## P21/m MoTe2(001) on Pnma PbCl2(001), fit 3
ML-r2SCAN+rVV10 results
interfacial dipole: -0.19 eV

## CaTi<sub>5</sub> (P6/mmm)
ML-r²SCAN results
root mean square (RMS) electron velocity on the Fermi surface: 2.22 ×10⁵ m/s

## Eu2CoZn4Si2 (I4/mmm)
ML-r²SCAN results
modulus of elasticity: 118 GPa

## Cu<sub>5</sub>Co<sub>13</sub>O<sub>24</sub> (I-4m2)
ML-r2SCAN+U results
gap to the next-higher conduction band in the same spin channel: 0.01 eV

## Cu<sub>3</sub>TaTe<sub>4</sub> (I-4c2)
ML-r2SCAN+rVV10 shifted to the HSE06 gap results
589 nm absorption coefficient due to k-conserving transitions: 0.8 per μm

## Ag<sub>3</sub>AsO<sub>4</sub> (C222<sub>1</sub>)
ML-HSE06 results
optical reflectivity at photon energies below E<sub>g</sub>: 0.116

## Cs2ZnMnF6 (Fm-3m)
ML-r2SCAN+U results
gap to the next-higher conduction band in the same spin channel: 1.49 eV

## V2Ga3Cu5Pt5Rh5 (Pm)
ML-r²SCAN results
formation energy with SOC: -0.40 eV atom⁻¹

## Ca<sub>3</sub>BeGeTe<sub>5</sub> (R-3m)
ML-r2SCAN+rVV10 results
net spin moment: 0.000 μ_B/atom

## Os(0001)–OsO<sub>2</sub>(110) interface
ML-r2SCAN+rVV10 results
remark: this method failed a lab check
contact angle θ: 107 °

## Ti5Si3C (P63/mcm)
ML-r²SCAN results
net spin moment: 0.000 μ_B/atom

## LaMg<sub>2</sub>Al<sub>4</sub>Ga<sub>2</sub>GePd<sub>11</sub> (Cm)
ML-r²SCAN results
density of states at the Fermi level with spin-orbit coupling: 0.357 per eV per atom

## V<sub>3</sub>Zn<sub>2</sub>Cr<sub>10</sub>Se<sub>5</sub>O<sub>16</sub> (C2/m), temp. 300 K
ML-r²SCAN results
κ<sub>L</sub>: 13.6 W/(m K)

## InAsO<sub>3</sub> (R-3)
ML-r2SCAN+rVV10 shifted to the HSE06 gap results
direct optical absorption onset E<sub>onset</sub> at 1 μm⁻¹: 4.57 eV

## SiO<sub>2</sub>(100) [I-42d] contacted by cubic RuAl(100), fit 2
ML-r2SCAN+rVV10 with HSE06 band edges results
remark: this method failed a lab check
Φ<sub>Bp</sub>: 4.65 eV

## Ba<sub>4</sub>In<sub>3</sub>Fe<sub>2</sub>Ag<sub>6</sub>Au<sub>45</sub> (P4/mmm)
ML-r²SCAN results
resistivity × MFP, worst axis: 30.4 ×10⁻¹⁶ Ω m²